ML-DFT-r2SCAN gives La7 Zr1 in Fm-3m, no. 225 a Re ε$_{r}$ at 633 nm wavelength of -16.1.
ML-DFT-r2SCAN predicts that Ir4 Ru8 Y1 in R-3, no. 148 has a Re ε$_{r}$ at 633 nm wavelength of -17.4.
ML-r2SCAN+rVV10 gives La6 Pt1 Rh2 in P-31m, no. 162 a Re ε$_{r}$ at 633 nm wavelength of -4.9.
ML-DFT-r2SCAN predicts that La3Mg3Zn3Cu2Pd3 in R3 has a Re ε$_{r}$ at 633 nm wavelength of -7.8.
ML-DFT-r2SCAN gives CsCl-type NdTl a Re ε$_{r}$ at 633 nm wavelength of -6.0.
ML-DFT-r2SCAN predicts that C3MoB7 in Cmcm has a Re ε$_{r}$ at 633 nm wavelength of 7.4.
ML-r2SCAN+rVV10 gives Ga5 In1 Pt6 in Pmmn, no. 59 a Re ε$_{r}$ at 633 nm wavelength of -4.1.
ML-DFT-r2SCAN predicts that N1 Ni1 P1 in P2$_{1}$3, no. 198 has a Re ε$_{r}$ at 633 nm wavelength of 7.2.
ML-DFT-r2SCAN predicts that Cu1 S2 Ti6 in P-62m, no. 189 has a Re ε$_{r}$ at 633 nm wavelength of -2.8.
ML-DFT-r2SCAN predicts that Ca1 Ni6 Pd1 Rh3 Sc3 Ti18 in P1, no. 1 has a Re ε$_{r}$ at 633 nm wavelength of 0.1.
ML-DFT-r2SCAN gives La1 P2 Sc1 in R-3m, no. 166 a Re ε$_{r}$ at 633 nm wavelength of 8.2.
ML-DFT-r2SCAN gives La1 Pd2 Zr1 in P4/mmm, no. 123 a Re ε$_{r}$ at 633 nm wavelength of -2.3.
ML-r2SCAN+rVV10 predicts that Hf3 O8 Sb1 in R-3m, no. 166 has a Re ε$_{r}$ at 633 nm wavelength of 5.3.
ML-DFT-r2SCAN predicts that AgAl2Sn2 in P4/mbm has a Re ε$_{r}$ at 633 nm wavelength of -30.4.
ML-DFT-r2SCAN predicts that Ga4 In1 La36 Mn3 Ru18 in Cmce, no. 64 has a Re ε$_{r}$ at 633 nm wavelength of -0.9.
ML-DFT-r2SCAN predicts that Y5Se4Ba in P4/mmm has a Re ε$_{r}$ at 633 nm wavelength of -3.6.
ML-DFT-r2SCAN gives C1 Ga2 N1 Zr4 in P-3m1, no. 164 a Re ε$_{r}$ at 633 nm wavelength of 3.6.
ML-DFT-r2SCAN predicts that Ir1 Te2 Ti6 in P-62m, no. 189 has a Re ε$_{r}$ at 633 nm wavelength of -1.9.
ML-r2SCAN+rVV10 gives Al1 N12 in P6/mmm, no. 191 a Re ε$_{r}$ at 633 nm wavelength of 1.6.
ML-DFT-r2SCAN gives Al1 Yb1 Zn1 in P6$_{3}$/mmc, no. 194 a Re ε$_{r}$ at 633 nm wavelength of -10.6.
ML-DFT-r2SCAN gives Au3 Ba2 Mg1 Zn4 in P-4m2, no. 115 a Re ε$_{r}$ at 633 nm wavelength of -11.0.
ML-DFT-r2SCAN predicts that Cu3 Ti8 Zn1 in P4/mmm, no. 123 has a Re ε$_{r}$ at 633 nm wavelength of -1.3.
ML-DFT-r2SCAN gives Ru1 Sc10 Sn3 in P6$_{3}$/mmc, no. 194 a Re ε$_{r}$ at 633 nm wavelength of 2.5.
ML-DFT-r2SCAN gives Ag1 C1 Ti2 in P-3m1, no. 164 a Re ε$_{r}$ at 633 nm wavelength of -3.3.
ML-DFT-r2SCAN predicts that Ca3 Sn6 Ta1 Zn3 in R3m, no. 160 has a Re ε$_{r}$ at 633 nm wavelength of 4.3.
ML-DFT-r2SCAN predicts that Fe1 Ni1 Pt1 W1 in Pmmm, no. 47 has a Re ε$_{r}$ at 633 nm wavelength of -0.5.
ML-DFT-r2SCAN predicts that Au9 Ca3 Zn2 in Immm, no. 71 has a Re ε$_{r}$ at 633 nm wavelength of -12.5.
ML-DFT-r2SCAN gives Ba6 Ce1 Ga13 In1 Sr6 in P4/mmm, no. 123 a Re ε$_{r}$ at 633 nm wavelength of -8.8.
ML-DFT-r2SCAN predicts that TiTaMoMn in P4mm has a Re ε$_{r}$ at 633 nm wavelength of -0.8.
ML-DFT-r2SCAN predicts that Al7 In14 K1 Y14 in Cm, no. 8 has a Re ε$_{r}$ at 633 nm wavelength of 0.6.
ML-DFT-r2SCAN predicts that Ag1 Au6 Sn6 in P6/mmm, no. 191 has a Re ε$_{r}$ at 633 nm wavelength of -23.0.
ML-DFT-r2SCAN predicts that Ni1 Pd3 Sc4 in Pmm2, no. 25 has a Re ε$_{r}$ at 633 nm wavelength of -3.1.